1. Ac₃YO₆ (Cmc2₁), vacancy on the oxygen sublattice (VO), at the allowed chemical potentials that minimize its formation energy: ML-r2SCAN with HSE06 band edges (remark: further charges may be stable) formation energy with Fermi level in mid gap -1.71 eV
2. RuRhPd6 (C2/m): ML-r²SCAN shear modulus 72 GPa